{"compound": "trigonal Cs3Te2S", "space_group": "P31m", "method": "ML-r2SCAN+rVV10", "incompressibility [GPa]": 13.0}
{"compound": "Be2Ge(PO4)2", "space_group": "P-3c1", "method": "ML-r2SCAN+U", "incompressibility [GPa]": 102}